Estimated by a model fitted to DFT

Pd₃Te₂(110) [Cmcm]/osmium diphosphide (010) [Pnnm] stack | ML-predicted r2SCAN+rVV10 (remark: this method failed a lab check: work of separation) | work of separation 2.1 J/m²
tungsten disilicide (001) [I4/mmm]/TbMg(110) [Pm3̄m] stack | ML-predicted r2SCAN+rVV10 | work of separation 3.1 J/m²